These calculated values have been blurred a little, so none is exact

compound  symmetry  case  functional  remark  result
α-quartz silicon dioxide  -  defect pair of oxygen-site fluorine and silicon-site carbon  approximate HSE06  -  acceptor ionization energy (0/−) 6.01 eV
corundum (aluminium oxide)  -  defect pair of oxygen-site nitrogen and oxygen-site chlorine  approximate HSE06  -  (+/0) donor level above the valence band 2.22 eV
HfSiO4  I41/amd  La on Hf's site  approximate HSE06  -  (+/0) donor level above the valence band 0.72 eV
4H-SiC  P63mc  Be on Si's site  approximate HSE06  -  acceptor ionization energy (0/−) 0.78 eV
ordered Hf0.5Zr0.5O2  Pc, No. 7  defect pair of hafnium-site scandium and zirconium-site lanthanum, ordered mixed crystal  approximate HSE06  the host may rearrange around La_Zr–Sc_Hf(+2); the host may rearrange around La_Zr–Sc_Hf(+1)  (2+/+) double donor level above the valence band 0.98 eV
InGaZnO4  P2/m  Al on Ga's site next to Zn on Ga's site, an ordered alloy  approximate HSE06  -  acceptor ionization energy (0/−) 0.82 eV
diamond cubic elemental silicon  Fd-3m, No. 227  defect pair of a substitutional zinc dopant and a substitutional carbon dopant  approximate HSE06  -  (−/2−) double acceptor level above the valence band 1.08 eV
HfO2  Pca21  Sc on Hf's site next to Ti on Hf's site  approximate HSE06  the host may rearrange around Sc_Hf–Ti_Hf(+1); the host may rearrange around Sc_Hf–Ti_Hf(+2)  (2+/+) double donor level above the valence band 0.33 eV
cubic Y2O3  Ia-3  vacancy of O next to interstitial H  approximate HSE06  -  (−/2−) double acceptor level above the valence band 5.46 eV
bixbyite indium sesquioxide  Ia-3, No. 206  defect pair of indium-site magnesium and indium-site hafnium  approximate HSE06  -  (+/0) donor level above the valence band 0.61 eV
rutile germanium oxide  P42/mnm, No. 136  defect pair of oxygen-site nitrogen and germanium-site aluminum  approximate HSE06  Al_Ge–N_O(+3) has rearranged away from the named sites  (3+/−) transition level above the valence band 1.39 eV
beta-gallia  C2/m, No. 12  defect pair of gallium-site silicon and oxygen-site sulfur  approximate HSE06  S_O–Si_Ga(+7) may not be converged; S_O–Si_Ga(+5) has rearranged away from the named sites; S_O–Si_Ga(+5) may not be converged; the host may rearrange around S_O–Si_Ga(+5); the host may rearrange around S_O–Si_Ga(+7)  (7+/5+) transition level above the valence band 0.94 eV
Si2N2O  Cmc21  F on O's site next to a vacancy of Si  approximate HSE06  -  (−/2−) double acceptor level above the valence band 2.77 eV
monoclinic ZrO2  P21/c  Cl on O's site next to N on O's site  approximate HSE06  Cl_O–N_O(+5) may not be converged  (5+/3+) transition level above the valence band 0.86 eV
β-trisilicon tetranitride  -  defect pair of silicon-site phosphorus and silicon-site magnesium  approximate HSE06  -  (+/0) donor level above the valence band 0.24 eV
molybdenite (molybdenum(IV) sulfide)  P63/mmc, No. 194  molybdenum vacancy defect  approximate HSE06  -  acceptor ionization energy (0/−) -0.33 eV